monoclinic C<sub>10</sub>H<sub>6</sub>BNO<sub>2</sub> (C2/c) was studied in ML-r2SCAN+rVV10 shifted to the HSE06 gap, where its static index of refraction (electronic only) equals 1.9.
Within ML-r2SCAN shifted to the HSE06 gap, tetragonal GaY<sub>3</sub>B<sub>4</sub>O<sub>12</sub> (P4<sub>1</sub>22) is found to have a static index of refraction (electronic only) of 1.8.
Within ML-r2SCAN shifted to the HSE06 gap, tetragonal UK<sub>4</sub>S<sub>5</sub> (I4/m) is found to have a static index of refraction (electronic only) of 2.2.
Within ML-r2SCAN+rVV10 shifted to the HSE06 gap, monoclinic YLaTl<sub>2</sub>Se<sub>4</sub> (P2/m) is found to have a static index of refraction (electronic only) of 2.7.
Within ML-r2SCAN shifted to the HSE06 gap, orthorhombic YbLiGeO<sub>4</sub> (Pnma) is found to have a static index of refraction (electronic only) of 1.7.
cubic Ta<sub>3</sub>Ca<sub>4</sub>NaO<sub>12</sub> (Im-3m) was studied in ML-r2SCAN shifted to the HSE06 gap, where its static index of refraction (electronic only) equals 2.0.
Within ML-r2SCAN+rVV10 shifted to the HSE06 gap, monoclinic AuLu<sub>3</sub>Cs<sub>9</sub>I<sub>20</sub> (C2) is found to have a static index of refraction (electronic only) of 2.1.
Within ML-r2SCAN shifted to the HSE06 gap, monoclinic ScP<sub>5</sub> (P2<sub>1</sub>/m) is found to have a static index of refraction (electronic only) of 3.6.
Within ML-r2SCAN shifted to the HSE06 gap, triclinic ZnTb<sub>2</sub>Ge<sub>4</sub>O<sub>12</sub> (P-1) is found to have a static index of refraction (electronic only) of 1.8.
tetragonal In<sub>2</sub>KTlBr<sub>8</sub> (I-4) was studied in ML-r2SCAN+rVV10 shifted to the HSE06 gap, where its static index of refraction (electronic only) equals 1.9.
Within ML-r2SCAN shifted to the HSE06 gap + spin-orbit coupling, monoclinic CrRbP<sub>2</sub>Se<sub>3</sub>S<sub>4</sub> (C2) is found to have a static index of refraction (electronic only) of 2.4.
Within ML-r2SCAN+rVV10 shifted to the HSE06 gap, orthorhombic ordered Te<sub>0.5</sub>Se<sub>0.5</sub>CdC (Cmc2<sub>1</sub>) is found to have a static index of refraction (electronic only) of 2.7.